Surrogate-model predictions

cubic Cs₂TeBr₆(111) on top of cubic BaO(100) by ML-r2SCAN+rVV10 → interface separation energy 0.28 J/m²
hexagonal Re(0001) on top of hexagonal Zr(101̄1) by ML-r2SCAN+rVV10 → interface separation energy 4.61 J/m²